Estimated by a model fitted to DFT

P43212 ZnP2(001) on F-43m BN(100)
functional: ML-estimated r2SCAN+rVV10
work of separation: 1.38 J/m²

film of Fd-3m MgSc2S4 (110) on Fm-3m K2S (110)
functional: ML-estimated r2SCAN+rVV10
work of separation: 0.73 J/m²

film of I4/mcm Ta2Ni (211) on Fm-3m NiSi2 (111)
functional: ML-estimated r2SCAN+rVV10
work of separation: 4.14 J/m²

film of Cmcm TiSi2 (010) on Fddd TiGe2 (111)
functional: ML-estimated r2SCAN+rVV10
work of separation: 2.64 J/m²

F-43m SiC(110) on I-42d CdSnAs2(101)
functional: ML-estimated r2SCAN+rVV10
work of separation: 1.01 J/m²

film of Fm-3m Cu (110) on Fm-3m TiC (100)
functional: ML-estimated r2SCAN+rVV10
work of separation: 2.34 J/m²

film of P6/mmm TiB2 (10-11) on Fm-3m Pt (100)
functional: ML-estimated r2SCAN+rVV10
work of separation: 5.04 J/m²

film of Fm-3m TaN (100) on R-3m RbTbS2 (10-14)
functional: ML-estimated r2SCAN+rVV10
remark: this method failed a lab check: work of separation
work of separation: 0.96 J/m²

interface between Pt (111) and Mn5Si3-structured Ti5Si3 (10−10)
functional: ML-estimated r2SCAN+rVV10
remark: this method has passed no lab check, and failed one on pairs that react
work of separation: 5.32 J/m²

film of Pm-3m YZn (110) on R-3m BaTiF6 (10-10)
functional: ML-estimated r2SCAN+rVV10
remark: this method failed a lab check: work of separation
work of separation: 1.01 J/m²

Fm-3m LaS(100) on P63/mmc CaIn2P2(0001)
functional: ML-estimated r2SCAN+rVV10
remark: this method failed a lab check: work of separation
work of separation: 1.44 J/m²

Im-3m Na(110) on Pm-3m ThTe(111)
functional: ML-estimated r2SCAN+rVV10
work of separation: 0.61 J/m²